Task: estimate the ML-r2SCAN meta-GGA result for tetragonal Cu2Te2PtAu3 (P42/mmc, #131).
Answer: reflectivity for light of wavelength 450 nm 47.7 %

Q: What does ML-r2SCAN+rVV10 give for monoclinic Rb2KRuBr6 (P21/c, #14)?
A: The magnetic energy difference ΔE = E_other − E_FM (lowest-energy other order) is 1 meV per magnetic atom.